Surrogate-model predictions

Crystal & Space group & Case & Functional & Remark & Result \\
\hline
CuAu-I ordered In0.5Ga0.5As & - & pair made of As-site O and In-site Zr (O_As–Zr_In), ordered alloy & estimated HSE06 & - & binding energy of the complex (neutral pair from neutral constituents, isolated defects minus complex) 0.28 eV \\
monoclinic HfO2 & - & pair made of Hf-site Fe and Hf-site In (Fe_Hf–In_Hf) & ML-predicted HSE06 & - & binding energy of the complex (neutral pair from neutral constituents, isolated defects minus complex) 0.58 eV \\
theta-Al2O3 & C2/m, #12 & pair made of Al-site Li and Li at an interstitial site (Li_Al–Li_i) & surrogate HSE06 & shallow levels aren't counted & (0/−) defect level above the top of the valence band 0.95 eV \\
BN & F-43m & C on B's site next to interstitial Co & ML-HSE06 & - & binding energy of the complex (neutral pair from neutral constituents, isolated defects minus complex) 2.57 eV \\
4H-SiC & - & pair made of Si-site Be and Si-site Ca (Be_Si–Ca_Si) & estimated HSE06 & - & binding energy of the complex ((Be_Si-Ca_Si) (q = -1) from Be_Si (q = -1) + Ca_Si (q = 0), isolated defects minus complex) 1.13 eV \\
ZnGaInO4 & P2/m, #10 & pair made of O-site Br and Zn-site Na (Br_O–Na_Zn), ordered alloy & ML-predicted HSE06 & - & binding energy of the complex ((Br_O-Na_Zn) (q = +3) from Br_O (q = +2) + Na_Zn (q = +1), isolated defects minus complex) 1.39 eV \\
NiSi2 & Fm-3m, #225 & diffusion of Ni-site Na via Ni vacancies, fluorite-type & ML-r2SCAN & - & migration barrier 3.55 eV \\
Ge & - & pair made of a substitutional As atom and a substitutional Zn atom (As_Ge–Zn_Ge) & ML-predicted HSE06 & - & binding energy of the complex (Fermi level in the middle of the gap, isolated defects minus complex) 0.87 eV \\
ZnSe & - & pair made of Se-site F and Zn-site In (F_Se–In_Zn) & ML-estimated HSE06 & - & binding energy of the complex ((F_Se-In_Zn) (q = +2) from F_Se (q = +1) + In_Zn (q = +1), isolated defects minus complex) -0.25 eV \\
cubic BAs & F-43m, #216 & pair made of B-site P and Fe at an interstitial site (P_B–Fe_i) & surrogate HSE06 & shallow levels aren't counted & (2+/+) defect level above the top of the valence band 0.75 eV \\
ZnTe & F-43m & Ge on Zn's site next to a vacancy of Zn & ML-estimated HSE06 & - & binding energy of the complex (Fermi level at the valence band maximum, isolated defects minus complex) 0.52 eV \\
GeO2 & P4_2/mnm, #136 & interstitial Al (Al_i) diffusion, rutile, +1 charge state & surrogate r2SCAN & - & migration barrier 1.57 eV \\
fluorite CaF2 & - & pair made of Ca-site Cd and Ca-site Ge (Cd_Ca–Ge_Ca) & estimated HSE06 & shallow levels aren't counted & (0/2−) defect level above the top of the valence band 7.6 eV \\
Si & - & interstitial Cu (Cu_i) diffusion, +2 charge state & ML-HSE06 & - & migration barrier 0.32 eV \\
monoclinic ZrO2 & P2_1/c, #14 & pair made of Zr-site Ca and Zr-site Mo (Ca_Zr–Mo_Zr) & estimated HSE06 & shallow levels aren't counted & (0/−) defect level below the bottom of the conduction band 2.04 eV \\
WS2 & P6_3/mmc, #194 & interstitial Ta (Ta_i) diffusion, bulk 2H, +2 charge state & ML-estimated r2SCAN & - & migration barrier 1.54 eV \\
TiO2 & P42/mnm & Se migration by the interstitial mechanism, rutile, charge +2 & surrogate r2SCAN & - & migration barrier 1.05 eV \\
GaN & - & pair made of Ga-site Sn and F at an interstitial site (Sn_Ga–F_i) & surrogate HSE06 & - & binding energy of the complex ((Sn_Ga-F_i) (q = +2) from Sn_Ga (q = +1) + F_i (q = +1), isolated defects minus complex) -0.59 eV \\
YF3 & Pnma & Co migration by the interstitial mechanism, orthorhombic, charge 0 & surrogate r2SCAN & - & migration barrier 0.78 eV \\
HfZrO4 & Pc & B on Zr's site next to P on Zr's site, an ordered alloy & ML-HSE06 & shallow levels aren't counted & (0/2−) defect level below the bottom of the conduction band 1.15 eV \\
GaP & - & pair made of Ga-site Be and Mn at an interstitial site (Be_Ga–Mn_i) & ML-estimated HSE06 & shallow levels aren't counted & (0/−) defect level below the bottom of the conduction band 0.49 eV \\
WSe2 & P6_3/mmc, #194 & interstitial H (H_i) diffusion, bulk 2H, -1 charge state & estimated HSE06 & - & migration barrier 0.99 eV \\
YOF & R-3m & La migration by the interstitial mechanism, rhombohedral, charge +3 & surrogate HSE06 & - & migration barrier 2.37 eV \\
InP & - & pair made of P-site O and Cu at an interstitial site (O_P–Cu_i) & surrogate HSE06 & shallow levels aren't counted & (+/0) defect level above the top of the valence band 0.94 eV \\